These calculated values have been blurred a little, so none is exact.

We consider the Ge/Si(111) heterostructure with an interfacial Ge or Si atom replaced by Be (areal density 1.95 × 10¹⁴ cm⁻²), for which the approximate r²SCAN partition energy (inside Ge less inside Si) is -1.35 eV.
With approximate r²SCAN, the partition energy (inside Si0.75Ge0.25 less inside Si) for substitutional In on Ge or Si sites at the Si0.75Ge0.25/Si(001) interface (areal density 1.69 × 10¹⁴ cm⁻²) (remark: the alloy is an ordered stand-in) is -0.19 eV.
Estimated partition energy (inside Ge less inside Si) for the Ge/Si(001) heterostructure with an interfacial Ge or Si atom replaced by Bi (areal density 1.69 × 10¹⁴ cm⁻²) (approximate r²SCAN): 0.08 eV.
Density functional theory with approximate HSE06 puts the partition energy (inside In0.5Al0.5As less inside InP) for Ge replacing Al or In at the interface of In0.5Al0.5As grown on InP(001) (areal density 1.43 × 10¹⁴ cm⁻²) at -0.2 eV.
Using approximate r²SCAN, we find that the partition energy (inside Al0.25Ga0.75As less inside GaAs) for sulfur occupying the arsenic site at the boundary between the Al0.25Ga0.75As layer and the underlying GaAs(001) (areal density 1.56 × 10¹⁴ cm⁻²) is about 0.0 eV.
Here the partition energy (inside Ge less inside Si0.25Ge0.75) for interstitial Li at the Ge/Si0.25Ge0.75(001) interface (areal density 1.59 × 10¹⁴ cm⁻²) (remark: the alloy is an ordered stand-in) is given by approximate HSE06 as 0.22 eV.
For the partition energy (inside Al0.25Ga0.75N less inside GaN) for Te in place of N at the interface of Al0.25Ga0.75N on GaN(0001) (2.85×10¹⁴ per cm²), the approximate r²SCAN value is 0.27 eV.
This section concerns N in place of Ge or Si at the interface of Ge on Si0.25Ge0.75(001) (1.59×10¹⁴ per cm²) (remark: another sort of site lies lower; the alloy is an ordered stand-in), whose partition energy (inside Ge less inside Si0.25Ge0.75) in approximate HSE06 is about 0.08 eV.
For a system consisting of B substituting for Al, Ga or In at the In0.5Al0.5As/In0.5Ga0.5As(001) interface (areal density 1.44 × 10¹⁴ cm⁻²), the approximate HSE06 partition energy (inside In0.5Al0.5As less inside In0.5Ga0.5As) is 0.05 eV.
This section concerns Be replacing Al or Ga at the interface of Al0.25Ga0.75N grown on GaN(0001) (areal density 2.85 × 10¹⁴ cm⁻²), whose partition energy (inside Al0.25Ga0.75N less inside GaN) in approximate r²SCAN is 0.04 eV.
We consider interstitial chlorine at the interface of Si0.5Ge0.5 grown on (001)-oriented germanium (areal density 1.55 × 10¹⁴ cm⁻²) (remark: the alloy is an ordered stand-in), for which the approximate r²SCAN partition energy (inside Si0.5Ge0.5 less inside Ge) is about -0.32 eV.
System: substitutional C on Ge or Si sites at the Si0.5Ge0.5/Si(001) interface (areal density 1.69 × 10¹⁴ cm⁻²) (remark: the alloy is an ordered stand-in); functional: approximate r²SCAN; partition energy (inside Si0.5Ge0.5 less inside Si): 0.16 eV.
When substitutional As on Ge or Si sites at the Si0.5Ge0.5/Si(001) interface (areal density 1.69 × 10¹⁴ cm⁻²) (remark: the alloy is an ordered stand-in) is treated with approximate HSE06, the partition energy (inside Si0.5Ge0.5 less inside Si) is 0.01 eV.
What does approximate HSE06 give for the partition energy (inside Al0.25Ga0.75As less inside GaAs) of oxygen occupying the arsenic site at the boundary between the Al0.25Ga0.75As layer and the underlying GaAs(001) (areal density 1.56 × 10¹⁴ cm⁻²)? -0.56 eV.
Within approximate HSE06, the partition energy (inside In0.5Al0.5As less inside InP) for Se replacing As or P at the interface of In0.5Al0.5As grown on InP(001) (areal density 1.43 × 10¹⁴ cm⁻²) comes to about 0.0 eV.
Next is interstitial bromine at the interface of Si0.5Ge0.5 grown on (110)-oriented silicon (areal density 1.19 × 10¹⁴ cm⁻²) (remark: another sort of site lies lower; the alloy is an ordered stand-in), where approximate HSE06 puts the partition energy (inside Si0.5Ge0.5 less inside Si) at about -0.2 eV.
In this work, the partition energy (inside Si0.5Ge0.5 less inside Ge) for substitutional Al on Ge or Si sites at the Si0.5Ge0.5/Ge(001) interface (areal density 1.55 × 10¹⁴ cm⁻²) (remark: the alloy is an ordered stand-in) at the approximate HSE06 level is about 0.3 eV.
The predicted partition energy (inside Al0.25Ga0.75N less inside GaN) for Sc replacing Al or Ga at the interface of Al0.25Ga0.75N grown on GaN(0001) (areal density 2.85 × 10¹⁴ cm⁻²), using approximate r²SCAN, is -0.02 eV.
